These calculated values have been blurred a little, so none is exact

At the approximate HSE06 level, a N interstitial beside a Sc_Ga substitution in wurtzite GaN shows a pair binding energy at total charge -1 of 1.2 eV.
At the approximate HSE06 level, Sr occupying one Hf site directly beside a single Sc atom replacing Hf in polar orthorhombic HfO2 (remark: the host may rearrange around Sc_Hf–Sr_Hf(+1)) shows a ε(+1/0) referenced to the valence band edge of 0.76 eV.
At the approximate HSE06 level, a bismuth atom occupying a silicon site next to an extra, interstitial carbon atom in silicon shows a binding energy associated with Bi_Si(+1) + C_i(0) → Bi_Si–C_i(+1) of 0.67 eV.
According to approximate HSE06, La substituting for Ca as a nearest neighbour of a vacancy on the F sublattice in fluorite CaF2 has a reaction energy gain for La_Ca(+1) + v_F(-1) → La_Ca–v_F(0) of 0.56 eV.